# Properties predicted by machine learning for possibly hypothetical materials (not first-principles results)

Crystal & Space group & Case & Functional & Remark & Result \\
\hline
a-Hf₀.₅₇Te₀.₃₉Al₀.₀₄O₁.₉₈ & - & - & ML-r2SCAN & a learned potential made the glass & static dielectric constant 17 \\
orthorhombic Lu₂Nb₂V₃Sn₄MoN₄ & Fmm2 & - & ML-r2SCAN & - & shear modulus 74 GPa \\
Bi2CdSe4 & Fd-3m & - & ML-r2SCAN and r2SCAN+rVV10 & - & electronic permittivity 11 \\
orthorhombic BaGe₂NbN₅ & P2₁2₁2₁ & (011) slab & ML-r2SCAN+rVV10 & - & surface energy 1.5 J/m² \\
bilayer Bi₂S₃ & - & - & ML-r2SCAN+rVV10 & this method failed a lab check & work of separation 0.27 J/m² \\
bilayer CrPS₄ & - & - & ML-r2SCAN+rVV10 & this method failed a lab check & work of separation 0.25 J/m² \\
Zr₂Ga contact to InGaAs₂ (110) & - & - & ML-r2SCAN & - & interface energy -0.1 J/m² \\
Hf3BN2 & Cmcm & - & ML-r2SCAN, quasi-harmonic to first order & - & mean linear thermal expansion at 300 K by r2SCAN 6 10⁻⁶/K \\